crystal; symmetry; method; remark; result
non-crystalline Hf0.9Mg0.06Ta0.04Ox; -; ML-r²SCAN+rVV10; a learned potential made the glass; E-modulus 149 GPa
SrSi2O5; Cmce, No. 64; ML-r2SCAN; -; formation enthalpy -3.06 eV/atom